Estimates from a network trained on simulations for real and hypothetical materials

ML-r2SCAN+rVV10 gives NaTlCuCl₆ (No. 5) a mh of 9 m₀.

ML-r2SCAN+rVV10 gives C₂₁H₁₄F₂OS (No. 4) a mh of 9 m₀.

ML-r2SCAN+rVV10 predicts that CsUSe₂F (No. 11) has a mh of 5 m₀.

ML-r2SCAN+U+rVV10 predicts that Tl2V2CdGe3Br16 (P2/c) has a mh of 4 m₀.

ML-r2SCAN+rVV10 gives K₃Cu₃As₂ (No. 166) a mh of 1.3 m₀.

ML-r2SCAN+U gives MgNi₈Co₃(PO₄)₈ (No. 1) a mh of 18 m₀.

ML-r2SCAN+rVV10 predicts that MgZnBeS₃ (No. 4) has a mh of 1.2 m₀.

ML-HSE06 with spin-orbit coupling where it matters, averaged at 300 K, over all directions gives Rb₂BaGeTe₄ (No. 18) (carriers: holes) a ⟨mh*⟩ (HSE06) of 0.8 m₀.

ML-r²SCAN gives VO(AsO₄) (No. 9) a mh of 4 m₀.

ML-r²SCAN predicts that RaZr6O13 (P-1) has a mh of 6 m₀.

ML-r2SCAN+rVV10 predicts that C₉H₁₀BrBiO (No. 2) has a mh of 5 m₀.

ML-r2SCAN+rVV10 gives K2Na2PuPbBr12 (P-31m) a mh of 8 m₀.

ML-r2SCAN+rVV10 gives LaGdH₂Cl₄ (No. 187) a mh of 3.0 m₀.

ML-r²SCAN predicts that B2AsP (I-42d) has a mh of 0.3 m₀.

ML-r²SCAN gives Rb₂GaGePdF₁₁ (No. 2) a mh of 27 m₀.

ML-r²SCAN gives Li₈NbSe₆ (No. 2) a mh of 6 m₀.

ML-r2SCAN+U predicts that ZnFeScO₄ (No. 11) has a mh of 2.5 m₀.

ML-r2SCAN+rVV10 predicts that C6H6O5S (P21/c) has a mh of 6 m₀.

ML-r2SCAN+rVV10 gives KAs3Se5 (P21/c) a mh of 1.5 m₀.

ML-r2SCAN+rVV10 predicts that Si₂H₆ONCl (No. 11) has a mh of 3.0 m₀.

ML-r2SCAN+U predicts that V(SeO₃)₂ (No. 1) has a mh of 6 m₀.

ML-r²SCAN gives FrAsV₂O₈ (No. 147) a mh of 6 m₀.

ML-r²SCAN gives ordered Sr₀.₂₅Ca₀.₇₅TiO₃ (No. 6) a mh of 2.7 m₀.

ML-r2SCAN+U gives FeGa₂CeS₆ (No. 1) a mh of 16 m₀.

ML-r²SCAN gives Ba₂ZrS₄ (No. 55) a mh of 1.1 m₀.

ML-r2SCAN+rVV10 predicts that SrAgSbS₃ (No. 11) has a mh of 1.2 m₀.

ML-r2SCAN+rVV10 gives BaVInBi₂F (No. 19) a mh of 1.2 m₀.

ML-r2SCAN+U gives KFe(SeO₃)₂ (No. 164) a mh of 4 m₀.

ML-r²SCAN predicts that CuRuO(AsO4) (P-1) has a mh of 3.0 m₀.

ML-r2SCAN+rVV10 predicts that CaTh₂N₃F (No. 63) has a mh of 1.2 m₀.

ML-r²SCAN predicts that K₂Sr(SO₄)₂ (No. 166) has a mh of 6 m₀.

ML-r²SCAN gives Ba₂₄Sr₇PbO₃₂ (No. 160) a mh of 2.3 m₀.